Surrogate-model predictions for known or invented materials.

## tetragonal NbFe$_{2}$SnPt$_{3}$O$_{12}$ (space group #102)
ML-r²SCAN+U and HSE06 results
static dielectric constant: 17.4

## melt-quenched amorphous HfTiLaO$_{x}$ (Hf:Ti:La = 60:33:7)
ML-r²SCAN+rVV10 results
remark: a learned potential made the glass
density: 7.54 g/cm³

## monoclinic Ti$_{2}$O$_{3}$(SO$_{4}$) (space group #12)
ML-r²SCAN+rVV10 results
electron effective mass: 1.96 electron masses

## NiSeO3 (space group Pbcn), (110) surface
ML-r²SCAN+U results
surface energy: 0.57 J/m²

## monoclinic Ag$_{5}$S$_{4}$ (space group #14), (0 0 1) face
ML-r²SCAN+rVV10 results
surface energy: 0.48 J/m²

## β-Al$_{1.25}$In$_{0.25}$Ga$_{0.5}$O$_{3}$/β-(Al$_{x}$Ga$_{1-x}$)$_{2}$O$_{3}$ (x = 0.75) heterostructure on a (001) β-AlGaO$_{3}$ substrate
an ML model of a dielectric-dependent hybrid with spin–orbit coupling results
remark: this method failed a lab check
hole barrier from the first layer into the second: 0.15 eV

## amorphous S27Ge30Se43
ML-r²SCAN with HSE06's shift results
remark: a learned potential made the glass; this method failed a lab check
estimated Tauc gap: 1.78 eV

## cubic FeRhPtZn (space group #216), (1 1 0) face
an ML model of the study of adsorption in HSE06 (starting from r²SCAN's structures) results
adsorption energy of H by HSE06: -0.69 eV

## hexagonal lead iodide (0001) [4H polytype]/cubic carbon(110)
ML-r²SCAN+rVV10 with HSE06 band edges results
valence offset (film less substrate): 0.25 eV

## orthorhombic BePtBr$_{6}$ (space group #72), (3 1 0) face
ML-r2SCAN meta-GGA results
surface energy: 0.04 J/m²

## tetragonal Sr$_{3}$Y$_{2}$O$_{6}$ (space group #139), yttrium-on-strontium antisite defect (Y$_\text{Sr}$), in the growth that favours it most
ML-r²SCAN with HSE06 band edges results
remark: further charges may be stable
formation energy with Fermi level in mid gap: -1.33 eV

## orthorhombic Li$_{2}$Nb$_{6}$Co$_{3}$Si$_{8}$ (space group #35), (1 0 0) face
ML-r2SCAN meta-GGA results
surface energy: 1.93 J/m²